Estimated by a model fitted to DFT

Task: estimate the estimated r²SCAN+rVV10 result for P63/m Ca5P3O12F(0001) on P63/mmc MoS2(0001).
Answer: separation work 0.3 J m-2

Q: What does estimated r²SCAN+rVV10 give for trigonal Se (10-10) with an orthorhombic Fe₃Al₂Si₄ (021) overlayer (remark: this method failed a lab check: work of separation)?
A: The separation work is 1.9 J m-2.